Estimates, from a fitted model

compound | ML-estimated band gap energy [eV]
GeSbF = 1.31
Zn3N1.96As0.04 = 1.24
CaZnSnS₄ = 2.61
SrCdGeSe₄ = 2.45
Na3SbTe4 = 1.07
Bi₁.₃₅In₀.₆₅S₃ = 1.33
Br₀.₄₂I₂.₅₈PbRb (No. 62) = 1.99
Hf₂N₂Se₂Zn (No. 12) = 1.63
Rb₂Hg₃S₄ = 2.64
Ba4Sn3O9Br2 (P63) = 3.32
In₀.₈Fe₀.₂O₂ = 2.37
Tm2Te3 = 1.09
Cs₂TaAgSe₄ = 2.29
Cs₀.₉₂Rb₀.₀₈NbWO₆ = 3.44
Cs₂Cd(GeSe₃)₂ = 2.21
Co₀.₀₅Zn₀.₉₅SnO₃ = 3.28
AlSiAgS₄ = 3.63
K₃IrO₄ = 0.59
ZrAg2SeO6 = 2.75
Cd₂Re₀.₀₆Os₁.₉₄O₇ (No. 227) = 0.13
Ag2GeMgSe4 (Pmn21) = 1.81
K₆V₅Ag₃O₁₇ = 2.53
YFe₀.₅P₀.₅O₃ = 2.34
Hg₂.₈Cd₀.₂Te₂Cl₂ (No. 199) = 2.50
CdS₄Ir₂ (No. 227) = 1.38
ZnAg₂Sn₀.₁₅Ge₀.₈₅S₄ = 2.41
In₀.₉₂Ga₀.₀₈N = 1.08
BaMg₂B₂N₄ = 3.70
TiTeSeO₇ (No. 14) = 3.27
CaP₀.₂V₁.₈O₆ = 2.72
Ba3Al2S5.97N0.03 = 3.72
K₄Cu₃Bi₉S₁₇ = 0.73